This document contains no calculations or measurements, only machine-learned estimates of what each named method would give. Some random noise has been added.

If you need the dopant segregation energy for the nickel interstitial at the buried interface of Ta-covered SiGe (110) (remark: an idealized interface), estimated r²SCAN gives -1.96 eV.
Note that the estimated HSE06 binding energy of the added interstitial for a single chlorine interstitial attached to a monovacancy with three Al substituted in its first shell in α-Ge (remark: all defects neutral) is 4.56 eV.
The table lists the estimated HSE06 interstitial-to-cluster binding energy for the complex formed when interstitial nitrogen joins a vacancy decorated with three S on adjacent substitutional sites in diamond cubic Si (Fd-3m) (remark: all defects neutral) as 1.22 eV.
This section concerns chlorine at an interstitial site at the boundary between Si (111) and a film of Nb<sub>3</sub>Ir (remark: an idealized interface), whose segregation energy per dopant atom in estimated r²SCAN is -1.8 eV.
[estimated r²SCAN] The impurity-modified work of separation for the interface between Mg (0001) and rock salt-type TiC (001) containing fluorine at a dose of 8.8e14 cm^-2 (remark: not checked against measurements) is about 1.5 J/m².
For the binding energy (positive if they attract) (between neutral defects) of a Bi–Fe defect pair (Bi$_{\mathrm{W}}$–Fe$_{\mathrm{i}}$) in 2H-WSe$_{2}$ (P6$_{3}$/mmc, no. 194), estimated HSE06 yields 1.3 eV.
With the estimated r²SCAN functional, the bulk-to-interface segregation energy for the arsenic-on-Ge substitution at the interface that Ge (110) forms with NbSi<sub>2</sub> (CrSi2 type) (remark: an idealized interface) works out to -1.4 eV.
Note that the estimated r²SCAN interface segregation energy (referenced to the dopant inside the semiconductor, negative if the best interface site attracts it) for the TiPdGe/Si (100) interface with interstitial nickel (remark: an idealized interface) is -1.0 eV.
Property: relaxed work of separation (cost per unit area of detaching the film, with the impurity on the more favourable face); system: the Cu (111)/HfO<sub>2</sub> (-111) (baddeleyite type) stack with 11.5 boron atoms per square nanometre between the layers (remark: this method failed a lab check: a work of adhesion's change between two substrates); estimated r2SCAN+rVV10 value: about 1.1 J/m².
The estimated r²SCAN data give the work of separation (relaxed, with the impurity staying on whichever surface gives the lower energy) for scheelite-type BaWO<sub>4</sub> (001) covered first with a sheet density of 3.2e14 zirconium atoms per cm² and then with Cd (0001) (remark: not checked against measurements) as about 0.61 J/m².
For a system consisting of In (101) bonded to rock salt-type ZrC (110) with 1.00 ML of hydrogen in between (remark: not checked against measurements), the estimated r²SCAN impurity-modified work of separation is 0.50 J/m².
Density functional theory with estimated HSE06 puts the binding energy (energy released on pairing) for neutral pair from neutral constituents for Fe on Si's site next to interstitial Nb in zinc-blende SiGe (F-43m, an ordered alloy) at 2.6 eV.
This section concerns a complex of interstitial Zr and a substitutional H impurity in Ge, whose binding energy E_b for neutral defects (energy cost of separating the pair) in estimated HSE06 is about 2.15 eV.
In the estimated HSE06 description of the nitrogen-silver pair (N(Se)–Ag(i)) in 2H-WSe2, the binding energy (positive if they attract) (between neutral defects) is about 2.3 eV.
